compound & symmetry & theory & valence-band hole effective mass [m_0] \\
\hline
La3 O2 P3 Se1 & #74 & ML-r²SCAN+rVV10 & 0.76 \\
In31 Mn1 O32 & #107 & ML-r²SCAN & 5.5 \\
PbBiO2Br & Cmcm & ML-r²SCAN & 1.69 \\
C15Br11FN2O3S & P-1 & ML-r²SCAN+rVV10 & 6.1 \\
Cu2TiF6 & P42/mnm & ML-r²SCAN & 9.4 \\
Nb3 O12 Rb1 Se2 & #2 & ML-r²SCAN & 6.1 \\
Cr3 Ga2 O12 & #70 & ML-r²SCAN & 6.3 \\
Ga1 Po2 Y1 & #166 & ML-r²SCAN+rVV10 & 0.156 \\
B1 Cs1 Fr2 P2 & #15 & ML-r²SCAN+rVV10 & 1.67 \\
Au1 Br5 H1 K1 Y1 & #143 & ML-r²SCAN+rVV10 & 6.8 \\
TlPbAsF6 & Pbcn & ML-r²SCAN+rVV10 & 1.86 \\
LiCa2IO6 & P21/c & ML-r²SCAN & 5.3 \\